These calculated values have been blurred a little, so none is exact

* gallium mononitride (GaN), nearest-neighbor O(N)–C(N) pair: approximate HSE06 hybrid DFT transition level above valence band (+1/0) 0.89 eV
* monoclinic HfO2 (P21/c), S on O's site next to Sr on Hf's site: approximate HSE06 hybrid DFT (remark: S_O–Sr_Hf(+4) may not be converged) transition level above valence band (+4/+2) 1.13 eV
* beta-Ga2O3 (C2/m), Cl on O's site next to N on O's site: approximate HSE06 hybrid DFT (remark: Cl_O–N_O(+4) may not be converged) transition level above valence band (+4/+2) 1.14 eV
* anatase titanium(IV) oxide (I41/amd), nearest-neighbor Y(Ti)–Nb(Ti) pair: approximate HSE06 hybrid DFT transition level above valence band (+1/0) 1.08 eV
* α-quartz SiO2 (P3221), C on O's site next to Ga on Si's site: approximate HSE06 hybrid DFT (remark: C_O–Ga_Si(+3) can rearrange into a lower defect; C_O–Ga_Si(+3) may not be converged; C_O–Ga_Si(+1) has rearranged away from the named sites; C_O–Ga_Si can rearrange into a lower defect; the host may rearrange around C_O–Ga_Si(+3)) transition level above valence band (+3/+1) 1.6 eV
* baddeleyite (zirconium(IV) oxide), nearest-neighbor Ta(Zr)–N(O) pair: approximate HSE06 hybrid DFT transition level above valence band (+3/0) 1.7 eV
* diamond (carbon), nearest-neighbor V(C)–V(C) pair: approximate HSE06 hybrid DFT transition level above valence band (+2/+1) 0.92 eV
* 4H-carborundum (P63mc), nearest-neighbor C(Si)–Al(Si) pair: approximate HSE06 hybrid DFT transition level above valence band (0/-1) 0.69 eV